Machine-learning estimates, not calculations

| Crystal | Space group | System | Method | Result |
|---|---|---|---|---|
| diamond-cubic germanium | No. 227 | Ga_Ge–Sb_Ge complex | ML-predicted hybrid DFT (HSE06) | binding energy (positive if they attract) (Ga_Ge(-1) + Sb_Ge(+1) → Ga_Ge–Sb_Ge(0)) 0.44 eV |
| bixbyite In2O3 | Ia-3 | Ga on In's site next to interstitial Fe | surrogate hybrid DFT (HSE06) | binding energy (positive if they attract) (between neutral defects) 0.29 eV |
| quartz-type germania | - | Br_O–Naᵢ complex | estimated hybrid DFT (HSE06) | binding energy (positive if they attract) (Br_O(+1) + Na_i(+1) → Br_O–Na_i(+2)) -0.57 eV |
| alpha-quartz silica | - | Lu_Si–N_O complex | surrogate hybrid DFT (HSE06) | binding energy (positive if they attract) (Fermi level at the valence band's top) 3.38 eV |
| wurtzite gallium nitride | No. 186 | Zr_Ga–Gaᵢ complex | estimated hybrid DFT (HSE06) | binding energy (positive if they attract) (Zr_Ga(+1) + Ga_i(+3) → Zr_Ga–Ga_i(+4)) -0.98 eV |
| C (carbon) | No. 227 | O_C–Cᵢ complex | ML-hybrid DFT (HSE06) | binding energy (positive if they attract) (O_C(-1) + C_i(0) → O_C–C_i(-1)) 5.74 eV |
| α-beryllium oxide | - | Li_Be–Mg_Be complex | ML-estimated hybrid DFT (HSE06) | binding energy (positive if they attract) (Li_Be(0) + Mg_Be(0) → Li_Be–Mg_Be(0)) 0.35 eV |
| wurtzite aluminum nitride | - | Hf_Al–Mo_Al complex | ML-predicted hybrid DFT (HSE06) | binding energy (positive if they attract) (Hf_Al(+1) + Mo_Al(+1) → Hf_Al–Mo_Al(+2)) -0.32 eV |